These calculated values have been blurred a little, so none is exact

{"compound": "alpha-quartz SiO2", "space_group": "P3221", "system": "Al_Si substitution next to a B atom occupying a Si site", "method": "approximate HSE06", "remark": "the host may rearrange around Al_Si–B_Si(+1); the host may rearrange around Al_Si–B_Si(0)", "+1/0 level relative to the VBM [eV]": -0.03}
{"compound": "monoclinic ZrO2", "system": "nearest-neighbor pair of a Si atom occupying a Zr site and La substituting for Zr", "method": "approximate HSE06", "binding energy (positive if they attract) (Fermi level at mid-gap) [eV]": 0.46}
{"compound": "rutile GeO2", "system": "vacant Ge site", "method": "approximate HSE06", "remark": "the host may rearrange around v_Ge(-1); v_Ge can rearrange into a lower defect", "-1/-2 charge-state transition energy above the VBM [eV]": 1.45}
{"compound": "4H-SiC", "space_group": "P63mc", "system": "complex of Al in place of one Si atom and O on the C site", "method": "approximate HSE06", "binding energy (positive if they attract) (Fermi level at the valence band's top) [eV]": 1.58}
{"compound": "wurtzite GaN", "system": "complex of Be on the Ga site and a Sc atom occupying a Ga site", "method": "approximate HSE06", "pair binding energy (Be_Ga(0) + Sc_Ga(0) → Be_Ga–Sc_Ga(0)) [eV]": -0.18}
{"compound": "monoclinic HfO2", "system": "Al substituting for Hf next to Sn in place of one Hf atom", "method": "approximate HSE06", "binding energy (positive if they attract) (Al_Hf(-1) + Sn_Hf(0) → Al_Hf–Sn_Hf(-1)) [eV]": 0.39}
{"compound": "Al2O3", "system": "substitutional Be on the Al sublattice diffusing with a Al vacancy in the -4 charge state, θ-phase", "method": "approximate HSE06", "remark": "The guest and the vacancy have formal charges of one sign, so they may repel, and be kept together only by the definition", "energy barrier for diffusion (excluding formation) (along [0 1 0]) [eV]": 2.57}
{"compound": "cubic In2O3", "system": "C_O-Zr_In complex", "method": "approximate HSE06", "remark": "C_O–Zr_In(+7) may not be converged; C_O(+6) may not be converged", "pair binding energy (C_O(+6) + Zr_In(+1) → C_O–Zr_In(+7)) [eV]": -2.45}
{"compound": "GaSb", "system": "Zr(Ga) diffusing via V(Ga) with charge -2, zinc-blende", "method": "approximate r2SCAN", "migration energy (at least along [1 2 -1]) [eV]": 2.17}
{"compound": "monoclinic Ga2O3", "system": "1NN complex of substitutional S on the O site with the Ge-on-Ga substitution", "method": "approximate HSE06", "remark": "Ge_Ga–S_O(+5) may not be converged; the host may rearrange around Ge_Ga–S_O(+5); S_O(+4) may not be converged; the host may rearrange around S_O(+4)", "binding energy evaluated at the host's own trapped hole's level [eV]": -1.53}
{"compound": "hafnon (HfSiO4)", "system": "V_Hf vacancy next to an oxygen vacancy", "method": "approximate HSE06", "remark": "v_Hf–v_O(-4) may not be converged", "E(-3/-4) − E_VBM [eV]": 4.8}
{"compound": "zircon, ZrSiO4", "system": "first-neighbour pair formed by the Zr vacancy and P substituting for Si", "method": "approximate HSE06", "remark": "P_Si–v_Zr can rearrange into a lower defect; v_Zr(-4) may not be converged", "defect-pair binding energy for P_Si(+1) + v_Zr(-4) → P_Si–v_Zr(-3) [eV]": 1.92}
{"compound": "InGaZnO4", "space_group": "P2/m", "system": "nearest-neighbour configuration of the O interstitial and Al occupying one Zn site, an ordered alloy", "method": "approximate HSE06", "energy lowering upon pairing, Al_Zn(+1) + O_i(0) → Al_Zn–O_i(+1) [eV]": -0.04}
{"compound": "bixbyite Sc2O3", "system": "single Sc vacancy as a nearest neighbour of a single Si atom replacing Sc", "method": "approximate HSE06", "remark": "the host may rearrange around Si_Sc–v_Sc(+1)", "+1/-2 level relative to the VBM [eV]": 1.99}
{"compound": "wurtzite AlN", "space_group": "P63mc", "system": "complex of Si at an Al site and a Zr atom occupying an Al site", "method": "approximate HSE06", "ε(+1/0) measured down from the conduction band edge [eV]": 0.98}
{"compound": "Hf0.5Zr0.5O2 in hafnia's polar orthorhombic form, with Hf and Zr in alternate (001) planes", "system": "Ta-on-Hf substitution immediately neighbouring the Zr vacancy", "method": "approximate HSE06", "remark": "Ta_Hf–v_Zr(+1) can rearrange into a lower defect; the host may rearrange around Ta_Hf–v_Zr(+1); Ta_Hf–v_Zr can rearrange into a lower defect; v_Zr(0) can rearrange into a lower defect; the host may rearrange around v_Zr(0); v_Zr can rearrange into a lower defect", "binding energy of the pair in charge state +1 [eV]": 0.45}